Neural-network predictions for possibly hypothetical materials (not first-principles results).

ScCrW2O8 (P2/c, monoclinic) / ML-r²SCAN+U / bulk modulus: 203 GPa
Cr4Ti5ThO18 (P1, triclinic) / ML-r²SCAN+U, with HSE06's ε∞ / static permittivity: 26.8